# Values estimated by a neural network for known or invented materials

ML-r²SCAN run on C2CoMnSc (space group I-4m2) finished: interband ε2 at 5 eV = 10
ML-r²SCAN run on AlBF4 (space group Pnma) finished: F_vib including zero-point energy at 298 K = 41 meV per atom